Estimated by a model fitted to DFT

formula & space group & case & theory & remark & result \\
\hline
antiferrodistortive TiSrO$_3$ & - & defect pair of a Si-for-Ti substitution and a Se-for-O substitution & ML-estimated HSE06 & shallow levels aren't counted & (7+/6+) level relative to the valence band maximum 0.35 eV \\
beta-Si$_3$N$_4$ & - & defect pair of a S-for-N substitution and a C-for-N substitution & ML-HSE06 & shallow levels aren't counted & (2+/1+) level's depth below the conduction band minimum 5.05 eV \\
wurtzite GaN & P63mc & F on N's site next to W on Ga's site & ML-estimated HSE06 & - & pair binding energy (positive if bound) for (F$_{N}$-W$_{Ga}$) (q = +1) from F$_{N}$ (q = 0) + W$_{Ga}$ (q = +1) 1.05 eV \\
alpha-Al$_2$O$_3$ & No. 167 & defect pair of a Zn-for-Al substitution and a Sn-for-Al substitution & estimated HSE06 & shallow levels aren't counted & (0/2-) level relative to the valence band maximum 6.29 eV \\